Please note that all values here are machine-learned estimates of the indicated method's results, not actual calculations or measurements. Some random noise has been added.

The ML-DFT (r2SCAN) result for the relaxed separation work of an overlayer of Au(111) on Y2SiO5(-111) with nitrogen at a dose of 4.0e14 cm^-2 at the buried interface (remark: not checked against measurements) is about 0.1 J m-2.
Property: separation energy per unit area (after relaxation, impurity kept on the side that minimizes the energy); system: the Sb(0001)/Re-terminated ReB2(0001) boundary decorated with fluorine at 1.14 monolayer coverage (remark: this method has passed no lab check, and failed one on pairs that react); ML-r²SCAN+rVV10 value: 1.0 J m-2.
As for interstitial nitrogen at the interface of Si(111) with an overlayer of VRh3 (remark: an idealized interface), the segregation energy (best interface site versus semiconductor bulk, negative values favour pile-up) with ML-DFT (r2SCAN) comes out at -1.36 eV.
Checked the ML-hybrid DFT (HSE06) E_bind (neutral pair from neutral constituents, energy released on pairing) for a nearest-neighbor Ru_Si–Alᵢ pair in zinc-blende Si₀.₅Ge₀.₅ (F-43m, no. 216, an ordered alloy) and got 2.3 eV.
Turning to substitutional carbon at the interface between Pt (fcc) and Ge(111) (remark: an idealized interface), the ML-DFT (r2SCAN) bulk-to-interface transfer energy (dopant energy at the best interface site minus that in the semiconductor) amounts to -0.9 eV.
The relaxed work of separation (impurity left on the energetically preferred surface) for the TiN(001)/LaPO4(010) junction incorporating 7.0 atoms/nm² of boron (remark: this method failed a lab check: a work of adhesion's change between two substrates), according to ML-r²SCAN+rVV10, is 0.7 J m-2.
ML-hybrid DFT (HSE06) puts the binding energy (positive if they attract) (between neutral defects) for In-site As complexed with In-site Si in cubic In₂O₃ at about -0.1 eV.
